Surrogate-model predictions for materials that may not exist (not simulated directly).

## triclinic C28H26Ge2 [P-1]
ML-r²SCAN with spin–orbit coupling results
coefficient α of the SOC-induced valence-band spin splitting: 0.000 eV Å